Estimates from a network trained on simulations for materials that may not exist (not simulated directly)

According to ML-r²SCAN, La2CuAu2 intermetallic in #12 has an interband ε2 (3 eV) of 7.4.
According to ML-r²SCAN, Hf2TiGa2Au5 intermetallic in #44 has an interband ε2 (3 eV) of 14.
According to ML-r²SCAN, Ca2Ag9Cu intermetallic in #2 has an interband ε2 (3 eV) of 2.9.
At the ML-r²SCAN level, La6Sc6Si6Ge2C in Amm2 shows an interband ε2 (3 eV) of 13.
At the ML-r²SCAN level, MoPd2Si3 (molybdenum palladium silicide) in #26 shows an interband ε2 (3 eV) of 16.
At the ML-r2SCAN+rVV10 level, YZr in P4/mmm shows an interband ε2 (3 eV) of 13.
At the ML-r²SCAN level, As6CeGd2GeSe6Si2 in #44 shows an interband ε2 (3 eV) of 12.
At the ML-r²SCAN level, Zr4Pt2N (zirconium platinum nitride) in #227 shows an interband ε2 (3 eV) of 13.
At the ML-r²SCAN level, Ga2CuRh2 intermetallic in #12 shows an interband ε2 (3 eV) of 11.
According to ML-r²SCAN, B2Co5Ge in #140 has an interband ε2 (3 eV) of 12.
At the ML-r²SCAN level, ScRh5As2 in Immm shows an interband ε2 (3 eV) of 15.
At the ML-r²SCAN level, Mn2Ga3Cu24Si6Sn2 in C2/m shows an interband ε2 (3 eV) of 13.
At the ML-r²SCAN level, Os9Sc3B8 (osmium scandium boride) in #189 shows an interband ε2 (3 eV) of 21.
According to ML-r²SCAN, Y5In6Ga intermetallic in #71 has an interband ε2 (3 eV) of 13.
According to ML-r²SCAN, ScCoPtV intermetallic in #216 has an interband ε2 (3 eV) of 15.
According to ML-r²SCAN, Sb6Zn5As in Fd-3m has an interband ε2 (3 eV) of 20.
According to ML-r²SCAN, AlFe7CuSi (aluminum iron copper silicide) in #115 has an interband ε2 (3 eV) of 14.
At the ML-r²SCAN level, Au3As4 (gold arsenide) in #139 shows an interband ε2 (3 eV) of 11.
At the ML-r²SCAN level, RhMgTeO6 in P-31c shows an interband ε2 (3 eV) of 1.6.
According to ML-r²SCAN, Zr3Ni8Zn intermetallic in #160 has an interband ε2 (3 eV) of 16.
According to ML-r²SCAN, MnCu2Al3 intermetallic in #123 has an interband ε2 (3 eV) of 16.
According to ML-r²SCAN, Sc5Pd4Pt intermetallic in #123 has an interband ε2 (3 eV) of 3.9.
According to ML-r²SCAN, Ca3Ni4Sn2 intermetallic in #12 has an interband ε2 (3 eV) of 8.
At the ML-r2SCAN+rVV10 level, Ba2ZnInN (barium zinc indium nitride) in #11 shows an interband ε2 (3 eV) of 7.3.
According to ML-r²SCAN, CaPd2Si3 in C2/m has an interband ε2 (3 eV) of 11.
At the ML-r²SCAN level, CaRuIrGa2 intermetallic in #129 shows an interband ε2 (3 eV) of 10.
At the ML-r2SCAN+U level, BaTbMn2O5 (barium terbium manganese oxide) in #129 shows an interband ε2 (3 eV) of 0.61.
According to ML-r²SCAN, Ti7Al6GaCu2 in P4/mmm has an interband ε2 (3 eV) of 13.
According to ML-r²SCAN, Mg4NiAu2 in R-3m has an interband ε2 (3 eV) of 8.
According to ML-r²SCAN, La7Zr3Ga3Ru2Rh4 in P-6m2 has an interband ε2 (3 eV) of 17.
According to ML-r2SCAN+rVV10, Sn5Bi4Se (tin bismuth selenide) in #139 has an interband ε2 (3 eV) of 8.
According to ML-r²SCAN, Th2Ag4CuAs3 (thorium silver copper arsenide) in #115 has an interband ε2 (3 eV) of 15.